# Predictions of a model fitted to DFT for real and hypothetical materials

According to ML-r2SCAN meta-GGA, Au$_8$Sn$_2$CdScMg$_6$ [P4/mmm, tetragonal] has an estimated energy gap of 0.0 eV.